Surrogate-model predictions

ML-r2SCAN+rVV10 run on P-62m Pd2Ge(10-10) on Pm-3m VTc(100) finished: interface separation energy = 4.28 J m-2